Estimated by a model fitted to DFT

| compound | system | method | remark | transition level below conduction band (+1/0) [eV] |
|---|---|---|---|---|
| alpha-Al2O3 | F_i defect directly beside Cl occupying one O site | ML-predicted HSE06 | shallow levels aren't counted | 6.71 |